Estimated by a model fitted to DFT

ML-r2SCAN+rVV10 gives a film of CsCl-type YbPd(110) on delafossite PtCoO2(0001) a work of separation W_sep of 4.2 J m⁻². ML-r2SCAN+rVV10 gives a film of hexagonal LaGa2(10-11) on rhombohedral B6As(01-12) (remark: this method failed a lab check: work of separation) a work of separation W_sep of 2.2 J m⁻². ML-r2SCAN+rVV10 gives a film of hexagonal Sr(10-10) on hexagonal HfB2(11-20) a work of separation W_sep of 2.2 J m⁻². ML-r2SCAN+rVV10 predicts that a film of B2 YAg(111) on rock-salt NaI(110) (remark: this method failed a lab check: work of separation) has a work of separation W_sep of 0.7 J m⁻². ML-r2SCAN+rVV10 predicts that a film of tetragonal Sn(101) on orthorhombic CaBr2(100) (remark: this method failed a lab check: work of separation) has a work of separation W_sep of 0.2 J m⁻². ML-r2SCAN+rVV10 gives a film of CsCl-type SmRh(110) on hexagonal PdTe(10-10) a work of separation W_sep of 2 J m⁻². ML-r2SCAN+rVV10 predicts that Pm-3m TiRe(100) on Pm-3m PrMg(100) has a work of separation W_sep of 3.5 J m⁻². ML-r2SCAN+rVV10 predicts that P42/mnm NiF2(100) on I41/amd HfSiO4(110) has a work of separation W_sep of 2 J m⁻². ML-r2SCAN+rVV10 predicts that Pnma YAlO3(100) on I-42d CuBS2(101) has a work of separation W_sep of 1.2 J m⁻². ML-r2SCAN+rVV10 gives a film of hexagonal NiAs(10-10) on rhombohedral CuRhO2(10-11) (remark: this method failed a lab check: work of separation) a work of separation W_sep of 1.6 J m⁻². ML-r2SCAN+rVV10 gives a film of cubic SrMg(100) on tetragonal Hf5Te4(110) a work of separation W_sep of 1 J m⁻². ML-r2SCAN+rVV10 gives F-43m ZnTe(110) on Imma Zn2SnO4(100) [spinel (110)] a work of separation W_sep of 1 J m⁻². ML-r2SCAN+rVV10 gives Mo(110) on Al-terminated Ti2AlN(0001) (remark: this method has passed no lab check, and failed one on pairs that react) a work of separation W_sep of 4.6 J m⁻². ML-r2SCAN+rVV10 gives a film of monoclinic TaS3(10-2) on cubic BaSe(100) (remark: this method failed a lab check: work of separation) a work of separation W_sep of 0.3 J m⁻². ML-r2SCAN+rVV10 gives NiAl(110) on Mo-terminated Mo3Si(110) (remark: this method has passed no lab check, and failed one on pairs that react) a work of separation W_sep of 4.2 J m⁻². ML-r2SCAN+rVV10 predicts that a film of cubic HfN(100) on cubic TbHg(111) has a work of separation W_sep of 2.2 J m⁻². ML-r2SCAN+rVV10 gives a film of monoclinic TaAs2(20-1) on AlB2-type YbSi2(11-21) a work of separation W_sep of 1.6 J m⁻². ML-r2SCAN+rVV10 gives a film of half-Heusler TaRuSb(110) on rhombohedral CuInO2(01-12) a work of separation W_sep of 2.2 J m⁻². ML-r2SCAN+rVV10 gives a film of tetragonal CuGaTe2(110) on rhombohedral Bi2Se3(0001) a work of separation W_sep of 0.2 J m⁻². ML-r2SCAN+rVV10 gives a film of hexagonal Cr2AlC(0001) on tetragonal LuPO4(110) (remark: this method failed a lab check: work of separation) a work of separation W_sep of 1.4 J m⁻². ML-r2SCAN+rVV10 gives a film of hexagonal AuSn(10-10) on monoclinic CoGe(001) a work of separation W_sep of 2.4 J m⁻². ML-r2SCAN+rVV10 predicts that Cmcm LaRh(010) on Pm-3n W(100) has a work of separation W_sep of 3.1 J m⁻². ML-r2SCAN+rVV10 predicts that a film of rhombohedral Ni3Se2(10-11) on orthorhombic Ir3Si4(100) has a work of separation W_sep of 1.8 J m⁻². ML-r2SCAN+rVV10 predicts that a film of monoclinic TaAs2(10-1) on cubic HoTl(111) has a work of separation W_sep of 2.3 J m⁻². ML-r2SCAN+rVV10 gives a film of cubic SrMnO3(110) on monoclinic Ga2Se3(010) a work of separation W_sep of 1 J m⁻². ML-r2SCAN+rVV10 predicts that a film of bcc Cr(110) on fcc Au(111) has a work of separation W_sep of 3.5 J m⁻². ML-r2SCAN+rVV10 predicts that a film of Heusler Co2FeSi(100) on orthorhombic RuAs2(101) (remark: this method failed a lab check: work of separation) has a work of separation W_sep of 3.2 J m⁻². ML-r2SCAN+rVV10 gives a film of orthorhombic CuTe(001) on tetragonal MoO2(100) a work of separation W_sep of 0.3 J m⁻². ML-r2SCAN+rVV10 gives a film of orthorhombic Cu2SnTe3(101) on orthorhombic RuB2(001) a work of separation W_sep of 2.4 J m⁻². ML-r2SCAN+rVV10 predicts that Fm-3m Rh(110) on Ia-3 Y2O3(110) (remark: this method failed a lab check: work of separation) has a work of separation W_sep of 2.1 J m⁻². ML-r2SCAN+rVV10 predicts that La(001) on RhSi(001) (remark: this method has passed no lab check, and failed one on pairs that react) has a work of separation W_sep of 2.9 J m⁻². ML-r2SCAN+rVV10 gives a film of cubic ZnSe(110) on rhombohedral CaSnF6(01-12) a work of separation W_sep of 0.5 J m⁻².